# Surrogate-model predictions for possibly hypothetical materials

ML-r²SCAN gives SbPt2 [Fd-3m] an intraband plasma frequency of 4.93 eV.
ML-r2SCAN with HSE06 band edges predicts that VPt2 on InP(110) (remark: this method failed a lab check) has an n-type barrier height of 0.36 eV.